According to ML-DFT-r2SCAN, SbV2 [#164] has a formation energy from the elements of -0.1 eV per atom.

According to ML-DD-RSH-CAM, silicon substituting for aluminum in BaAlBO3F2 [#190] (remark: further charges may be stable) has a transition level ε(+1/0) measured from the VBM of 8.6 eV.

According to ML-DFT-r2SCAN, GeZnTeO6 [#150] has an estimated band-gap energy of 2.4 eV.

According to ML-DFT-r2SCAN, CoOBr [#109] (at 300 K) has a lattice thermal conductivity without isotope scattering of 7 W/(m K).